Surrogate-model predictions

[estimated HSE06] wurtzite GaN, one O atom in an interstitial position and O occupying one N site on neighbouring sites: binding energy evaluated at mid-gap = 0.4 eV
[surrogate HSE06] alpha-Al2O3 (space group R-3c), interstitial copper beside a C_Al substitution (remark: shallow levels aren't counted): -2/-3 charge-state transition energy above the VBM = 7.05 eV
[ML-estimated HSE06] monoclinic ZrO2, Sb replacing a Zr atom next to an O atom at an interstitial site (remark: shallow levels aren't counted): distance of the -1/-3 level below the conduction band = 1.38 eV
[surrogate HSE06] 4H-SiC, first-neighbour pair formed by interstitial Ni and O at a site normally held by C: association energy for O_C(0) + Ni_i(-1) → O_C–Ni_i(-1) = 1.39 eV
[ML-estimated HSE06] c-In2O3, N at an interstitial site paired with the Cu-on-In substitution at nearest-neighbour distance: binding energy (attraction positive) for Cu_In(+1) + N_i(+2) → Cu_In–N_i(+3) = 1.25 eV
[estimated HSE06] monoclinic HfO2 (space group P21/c), complex of a La_Hf substitution and a Co_i interstitial: association energy for La_Hf(-1) + Co_i(+1) → La_Hf–Co_i(0) = 0.51 eV
[ML-predicted HSE06] zinc-blende ZnS, substitutional Ga on the Zn sublattice beside Cl on the S site: fixed-charge binding energy for Cl_S(+1) + Ga_Zn(-1) → Cl_S–Ga_Zn(0) = 1.02 eV
[ML-estimated r2SCAN] NiSi (space group Pnma), migration of interstitial H, orthorhombic: migration enthalpy = 0.51 eV